Surrogate-model predictions

monoclinic ZrO2 (space group P21/c), interstitial Ni paired with a W dopant on a Zr site / estimated DFT-HSE06 (remark: shallow levels aren't counted) / E(+4/+3) - E_VBM 1.81 eV
diamond (C), interstitial Cu paired with interstitial Be / ML-DFT-HSE06 (remark: shallow levels aren't counted) / E(+2/+1) - E_VBM 1.3 eV
4H-SiC, interstitial N paired with an O dopant on a Si site / estimated DFT-HSE06 (remark: shallow levels aren't counted) / E(+1/0) - E_VBM 1.23 eV
wurtzite AlN, interstitial Cd (Cd(i)) diffusion, charge state 0 / surrogate DFT-HSE06 / migration barrier 0.5 eV
alpha-quartz SiO2 (space group P3221), Sc dopant on a Si site paired with a Ga dopant on a Si site / estimated DFT-HSE06 (remark: shallow levels aren't counted) / E(0/-1) - E_VBM 1.52 eV
alpha-quartz GeO2, Te dopant on an O site paired with a C dopant on an O site / ML-predicted DFT-HSE06 (remark: shallow levels aren't counted) / E(0/-2) - E_VBM 4.59 eV
wurtzite GaN (space group P63mc), Zn dopant on a Ga site paired with a Re dopant on a Ga site / ML-predicted DFT-HSE06 / binding energy of the complex for neutral defects (positive means attraction) 2.85 eV
monoclinic HfO2 (space group P21/c), Li on Hf's site next to Re on Hf's site / ML-predicted DFT-HSE06 / binding energy of the complex for neutral defects (positive means attraction) 6.07 eV
theta-Al2O3 (space group C2/m), interstitial vanadium paired with a Si dopant on an Al site / ML-DFT-HSE06 / binding energy of the complex for (Si(Al)-vanadium(i))^{-2} from Si(Al)^{-1} + vanadium(i)^{-1} (positive means attraction) 1.32 eV
diamond cubic Si (space group Fd-3m), interstitial Fe paired with interstitial C / estimated DFT-HSE06 (remark: shallow levels aren't counted) / E(+1/0) - E_VBM 0.33 eV
bixbyite In2O3, Ca dopant on an In site paired with a Ca dopant on an In site / ML-predicted DFT-HSE06 / binding energy of the complex for (Ca(In)-Ca(In))^{+1} from Ca(In)^{0} + Ca(In)^{+1} (positive means attraction) 1.19 eV